Estimated by a model fitted to DFT

| Crystal | Symmetry | Case | Method | Result |
|---|---|---|---|---|
| monoclinic HfO2 | - | nearest-neighbour pair of an interstitial Cu atom and a single Be atom replacing Hf | estimated HSE06 | binding energy (attraction positive) for Be_Hf(-2) + Cu_i(-1) → Be_Hf–Cu_i(-3) 0.76 eV |
| wurtzite zinc monoxide | P6₃mc | complex formed by Ag at the Zn position and interstitial vanadium | surrogate HSE | pair binding energy (isolated defects minus complex) for Ag_Zn′ + vanadiumᵢ•• -> (Ag_Zn–vanadiumᵢ)• 1.58 eV |
| hexagonal La2O3 | - | nearest-neighbour configuration of an interstitial F atom and the Li_i defect | ML-HSE06 | energy gain upon F_i(0) + Li_i(+1) → F_i–Li_i(+1) 0.27 eV |
| wurtzite GaN | P63mc | nearest-neighbor pair of a Ga_i interstitial and C replacing a Ga atom | ML-HSE06 | equilibrium binding energy at the valence band's top 1 eV |
| θ-Al2O3 | - | complex of the Al vacancy and an interstitial Cu atom at nearest-neighbour separation | ML-estimated HSE06 | binding energy for E_F pinned at the valence band's top 1.59 eV |
| quartz-type GeO2 | - | single Mo atom replacing Ge immediately neighbouring O substituting for Ge | estimated HSE06 | binding energy (positive if they attract) (Fermi level at mid-gap) 1.15 eV |
| h-BN | P63/mmc | interstitial Cl atom with substitutional Zr on the B site as its nearest neighbour | surrogate HSE06 | binding energy associated with Zr_B(0) + Cl_i(-1) → Zr_B–Cl_i(-1) 1.74 eV |
| w-AlN | - | vacant N site beside a Ba atom occupying an Al site | estimated HSE06 | binding energy, neutral complex from neutral partners 5.35 eV |